Surrogate-model predictions

Pnnm FeAs2(101) on P4mm PbTiO3(210); ML-estimated r2SCAN+rVV10; separation work 1.15 J m-2
bcc Ta (110)/L21 Co2FeAl (100) stack; ML-estimated r2SCAN+rVV10; separation work 5.61 J m-2
AlB2-type YSi2 (10-11)/rhombohedral RbSmO2 (0001) stack; ML-estimated r2SCAN+rVV10 (remark: this method failed a lab check: work of separation); separation work 0.3 J m-2
fcc Pd (100)/β-Mo2N (101) stack; ML-estimated r2SCAN+rVV10; separation work 4.61 J m-2
P63/mcm Y5Si3(0001) on P-3m1 CaCd2P2(0001); ML-estimated r2SCAN+rVV10 (remark: this method failed a lab check: work of separation); separation work 2 J m-2
pyrochlore Bi2Ir2O7 (111)/monoclinic Co2Al9 (101) stack; ML-estimated r2SCAN+rVV10; separation work 3.16 J m-2
Pnnm FeP2(001) on R-3m CaCN2(11-20); ML-estimated r2SCAN+rVV10; separation work 0.96 J m-2
hexagonal Re (10-10)/hexagonal Ti2InN (10-10) stack; ML-estimated r2SCAN+rVV10; separation work 2.89 J m-2
rhombohedral NiS (02-21)/AlB2-type YSi2 (10-10) stack; ML-estimated r2SCAN+rVV10; separation work 1.83 J m-2
Fm-3m Co(110) on Pm-3n W(100); ML-estimated r2SCAN+rVV10; separation work 5.29 J m-2
hexagonal ZnS (10-10) [4H polytype]/emplectite BiCuS2 (001) stack; ML-estimated r2SCAN+rVV10; separation work 0.6 J m-2
R-3m Bi(01-12) on Fm-3m CoSi2(110); ML-estimated r2SCAN+rVV10; separation work 1.35 J m-2